Estimates, from a fitted model

Table. ML-estimated highest phonon frequency [cm⁻¹].
Fe3DySb4O11: 746
MnLaAlO4: 770
BiSi0.141Ga0.009: 209
Ta4AlS8: 490
SnPdFe: 208
Nb2CaSr3O9: 825
MnTe2I: 197
ZnLi2O2: 634
Sb0.6O0.4: 473
LaAlGaTe2Rh: 318
CsGaBr4 (cesium tetrabromogallate): 269
Ba0.98Sr0.02PrFeCuO5.15: 643
As0.5P1.5O3: 1232
Cd3TeS3Cl: 340
Mg3SeO5: 840
Zr2MgO5: 748
Tb3Si2Se8I: 465
Ca2Cs3SbO6: 635
CoNaCr2O8: 932
YFeF6: 641
CaGa12O19: 777
TaDyS4: 406
DyAsS0.08O3.92: 929
CuSr2SO6: 1127